# Approximate values from a learned model (not calculations)

- scandium orthoarsenate (ScAsO4) in C2/m, No. 12: ML-DFT (r2SCAN) electronic contribution to the dielectric constant 3.46
- AuInSiTe4 in P222: ML-hybrid DFT (HSE06) estimated band-gap energy 1.03 eV
- UNiBa2S5 in Cmc21, No. 36: ML-r²SCAN+rVV10 E_form -1.84 eV/atom
- Sr3SbAs in P21/c: ML-r²SCAN+rVV10 hole effective mass mh* 1.46 mₑ
- SnCu2Rb2Te4 in Ibam, No. 72, neutral Cu vacancy (V_Cu), Cu-rich conditions: ML-r²SCAN+rVV10 energy of formation 0.21 eV
- MnTh3Se5 in P-62c, No. 190: ML-DFT (r2SCAN) E_form -1.69 eV/atom
- BaSr2As2O8 in R-3m, No. 166: ML-hybrid DFT (HSE06) estimated band-gap energy 6.21 eV
- Al0.4375Ga0.5625N/ZnO on ZnO(0001): ML-HSE06 with spin–orbit coupling (remark: this method failed a lab check) Ev(first layer) - Ev(second layer) -0.24 eV
- La3CNS in P-3m1, No. 164: ML-DFT (r2SCAN) ωp 0.61 eV
- ordered Cd0.75Mg0.25Te in I-42m, No. 121: ML-HSE06 with spin-orbit coupling where it matters, averaged at 300 K, over all directions average hole effective mass (HSE06) 0.64 mₑ
- a-Al0.4Li0.4Si0.2Ox: ML-r²SCAN+rVV10 (remark: a learned potential made the glass) E_form -2.93 eV/atom
- hexagonal PtSn (10-10) on a trigonal erbium oxyselenide (01-11) substrate: ML-r²SCAN+rVV10 with HSE06 band edges (remark: this method failed a lab check; 4f levels left out) n-type Schottky barrier height 1.51 eV
- amorphous Si43Al33Ge19Ta5 oxide: ML-r²SCAN with HSE06's shift (remark: a learned potential made the glass; this method failed a lab check) estimated optical gap E_opt from Tauc extrapolation 5.43 eV
- C2/c YNbO4(010) on P63/m Si3N4(10-10): ML-r²SCAN+rVV10 (remark: this method failed a lab check) separation work 1.95 J/m2
- rhombohedral indium fluoride (10-14) with a cubic copper(I) chloride (110) overlayer: ML-r²SCAN+rVV10 (remark: this method failed a lab check) separation work 0.73 J/m2
- Sr0.5Pb0.5Zr0.75Hf0.25O3–Sr0.5Ca0.5ZrO3 heterointerface grown on YInO3(001): an ML model of a dielectric-dependent hybrid with spin–orbit coupling (remark: this method failed a lab check) Ec(second layer) - Ec(first layer) 0.63 eV